Machine-learning estimates for known or invented materials

With ML-DFT (r2SCAN), we obtain for Y30Zn3In3Te2Cl2 (space group P4/mmm) a lowest of the three principal unscreened plasma energies of 1.4 eV.

Calculations on La$_2$PdPt (space group P2$_1$/m, #11) with ML-DFT (r2SCAN) yield a lowest of the three principal unscreened plasma energies of 4.2 eV.

With ML-DFT (r2SCAN), we obtain for Ta12GaNiAg4Au2 (space group P4/mmm) a lowest of the three principal unscreened plasma energies of 2.0 eV.

With ML-DFT (r2SCAN), we obtain for YSc$_2$MgN (space group P4/mmm, #123) a lowest of the three principal unscreened plasma energies of 2.0 eV.

Calculations on LaPd$_{11}$Al (space group C2/m, #12) with ML-DFT (r2SCAN) yield a lowest of the three principal unscreened plasma energies of 2.8 eV.

Calculations on CuLi$_2$MnS$_4$ (space group I-42m, #121) with ML-DFT (r2SCAN) yield a lowest of the three principal unscreened plasma energies of 1.7 eV.

With ML-DFT (r2SCAN), we obtain for TbNiB2 (space group Amm2) a lowest of the three principal unscreened plasma energies of 3.0 eV.

Calculations on Hf3Rh2Zn4 (space group P-3m1) with ML-DFT (r2SCAN) yield a lowest of the three principal unscreened plasma energies of 2.9 eV.